ML-r2SCAN gives amorphous SiO2/HfO2 with an oxide layer of 50% Nb and 50% Sc, at 10.9×10¹⁴ cations/cm² (remark: a learned potential made the glass; this method failed a lab check; the HfO2 is largely crystalline) a change in threshold voltage of -0.110 V.
ML-r2SCAN gives amorphous SiO2/HfO2 with an oxide layer of 50% Po and 50% Ra (remark: a learned potential made the glass; this method failed a lab check; the HfO2 is largely crystalline) a change in threshold voltage of -1.317 V.
ML-r2SCAN predicts that amorphous SiO2/HfO2 with an oxide layer of 75% Ga and 25% Ca (remark: a learned potential made the glass; this method failed a lab check; the HfO2 is largely crystalline) has a change in threshold voltage of -0.215 V.
ML-r2SCAN predicts that (C,Nd)Ox-inserted amorphous SiO2/HfO2 (inserted cations: 50% C, 50% Nd) (remark: a learned potential made the glass; this method failed a lab check; the HfO2 is largely crystalline) has a change in threshold voltage of -0.540 V.
ML-r2SCAN predicts that amorphous SiO2/HfO2 with an oxide layer of 50% La and 50% Lu (remark: a learned potential made the glass; this method failed a lab check; the HfO2 is largely crystalline) has a change in threshold voltage of -0.449 V.
ML-r2SCAN gives amorphous SiO2/HfO2 with an oxide layer of 75% Pa and 25% Tc (remark: a learned potential made the glass; this method failed a lab check; the HfO2 is largely crystalline) a change in threshold voltage of -0.331 V.
ML-r2SCAN predicts that an amorphous SiO2/HfO2 gate stack with SnO_x dipole layer (remark: a learned potential made the glass; this method failed a lab check; the HfO2 is largely crystalline) has a change in threshold voltage of -0.016 V.
ML-r2SCAN gives an amorphous SiO2/HfO2 stack with a layer of promethium oxide at a cation areal density of 10.9×10¹⁴ cm⁻² (remark: a learned potential made the glass; this method failed a lab check; the HfO2 is largely crystalline) a change in threshold voltage of -0.546 V.
ML-r2SCAN gives (In,Sc)Ox-inserted amorphous SiO2/HfO2 (inserted cations: 75% In, 25% Sc) (remark: a learned potential made the glass; this method failed a lab check; the HfO2 is largely crystalline) a change in threshold voltage of -0.135 V.
ML-r2SCAN gives (Sr,Hg)Ox-inserted amorphous SiO2/HfO2 (inserted cations: 75% Sr, 25% Hg) (remark: a learned potential made the glass; this method failed a lab check; the HfO2 is largely crystalline) a change in threshold voltage of -1.199 V.
ML-r2SCAN predicts that an amorphous SiO2/HfO2 gate stack with CeO_x dipole layer (remark: a learned potential made the glass; this method failed a lab check; the HfO2 is largely crystalline) has a change in threshold voltage of -0.486 V.
ML-r2SCAN gives (La,Na)Ox-inserted amorphous SiO2/HfO2 (inserted cations: 75% La, 25% Na) (remark: a learned potential made the glass; this method failed a lab check; the HfO2 is largely crystalline) a change in threshold voltage of -0.968 V.
ML-r2SCAN predicts that (Mg,W)Ox-inserted amorphous SiO2/HfO2 (inserted cations: 75% Mg, 25% W) (remark: a learned potential made the glass; this method failed a lab check; the HfO2 is largely crystalline) has a change in threshold voltage of -0.258 V.
ML-r2SCAN gives (P,Sr)Ox-inserted amorphous SiO2/HfO2 (inserted cations: 75% P, 25% Sr) (remark: a learned potential made the glass; this method failed a lab check; the HfO2 is largely crystalline) a change in threshold voltage of -0.615 V.
ML-r2SCAN gives an amorphous SiO2/HfO2 gate stack with NaO_x dipole layer (remark: a learned potential made the glass; this method failed a lab check; the HfO2 is largely crystalline) a change in threshold voltage of -1.634 V.
ML-r2SCAN gives amorphous SiO2/HfO2 with an oxide layer of 75% Na and 25% Be (remark: a learned potential made the glass; this method failed a lab check; the HfO2 is largely crystalline) a change in threshold voltage of -1.317 V.
ML-r2SCAN gives (Mg,Rb)Ox-inserted amorphous SiO2/HfO2 (inserted cations: 50% Mg, 50% Rb) (remark: a learned potential made the glass; this method failed a lab check; the HfO2 is largely crystalline) a change in threshold voltage of -1.282 V.
ML-r2SCAN gives (Sr,Li)Ox-inserted amorphous SiO2/HfO2 (inserted cations: 50% Sr, 50% Li) (remark: a learned potential made the glass; this method failed a lab check; the HfO2 is largely crystalline) a change in threshold voltage of -1.055 V.
ML-r2SCAN predicts that (Cs,Mg)Ox-inserted amorphous SiO2/HfO2 (inserted cations: 75% Cs, 25% Mg) (remark: a learned potential made the glass; this method failed a lab check; the HfO2 is largely crystalline) has a change in threshold voltage of -1.871 V.
ML-r2SCAN gives (In,Tl)Ox-inserted amorphous SiO2/HfO2 (inserted cations: 75% In, 25% Tl) (remark: a learned potential made the glass; this method failed a lab check; the HfO2 is largely crystalline) a change in threshold voltage of -0.507 V.
ML-r2SCAN gives an amorphous SiO2/HfO2 stack with a layer of tellurium oxide at a cation areal density of 3.6×10¹⁴ cm⁻² (remark: a learned potential made the glass; this method failed a lab check; the HfO2 is largely crystalline) a change in threshold voltage of -0.913 V.
ML-r2SCAN gives (Ca,Dy)Ox-inserted amorphous SiO2/HfO2 (inserted cations: 75% Ca, 25% Dy) (remark: a learned potential made the glass; this method failed a lab check; the HfO2 is largely crystalline) a change in threshold voltage of -0.770 V.
ML-r2SCAN predicts that (Y,Ti)Ox-inserted amorphous SiO2/HfO2 (inserted cations: 75% Y, 25% Ti) (remark: a learned potential made the glass; this method failed a lab check; the HfO2 is largely crystalline) has a change in threshold voltage of -0.276 V.
ML-r2SCAN gives (Ho,U)Ox-inserted amorphous SiO2/HfO2 (inserted cations: 75% Ho, 25% U) (remark: a learned potential made the glass; this method failed a lab check; the HfO2 is largely crystalline) a change in threshold voltage of -0.231 V.
ML-r2SCAN predicts that (Ge,Dy)Ox-inserted amorphous SiO2/HfO2 (inserted cations: 50% Ge, 50% Dy) (remark: a learned potential made the glass; this method failed a lab check; the HfO2 is largely crystalline) has a change in threshold voltage of -0.198 V.
ML-r2SCAN gives (La,Sn)Ox-inserted amorphous SiO2/HfO2 (inserted cations: 75% La, 25% Sn) (remark: a learned potential made the glass; this method failed a lab check; the HfO2 is largely crystalline) a change in threshold voltage of -0.525 V.
ML-r2SCAN gives an amorphous SiO2/HfO2 gate stack with RaO_x dipole layer (remark: a learned potential made the glass; this method failed a lab check; the HfO2 is largely crystalline) a change in threshold voltage of -1.120 V.
ML-r2SCAN predicts that a stack with a mixed oxide of actinium (50%) and niobium (50%) between amorphous SiO2 and amorphous HfO2 at a coverage of 10.9×10¹⁴ cations/cm² (remark: a learned potential made the glass; this method failed a lab check; the HfO2 is largely crystalline) has a change in threshold voltage of -0.388 V.
ML-r2SCAN gives a stack with a mixed oxide of europium (50%) and dysprosium (50%) between amorphous SiO2 and amorphous HfO2 at a coverage of 3.6×10¹⁴ cations/cm² (remark: a learned potential made the glass; this method failed a lab check; the HfO2 is largely crystalline) a change in threshold voltage of -0.417 V.
ML-r2SCAN predicts that (Be,Ra)Ox-inserted amorphous SiO2/HfO2 (inserted cations: 50% Be, 50% Ra) (remark: a learned potential made the glass; this method failed a lab check; the HfO2 is largely crystalline) has a change in threshold voltage of -0.669 V.
ML-r2SCAN predicts that (Lu,Al)Ox-inserted amorphous SiO2/HfO2 (inserted cations: 75% Lu, 25% Al) (remark: a learned potential made the glass; this method failed a lab check; the HfO2 is largely crystalline) has a change in threshold voltage of -0.175 V.